trigonal Sn$_2$Ge (P$\bar{3}$m1) by ML-r²SCAN -> E$_{coh}$ 3.38 eV atom⁻¹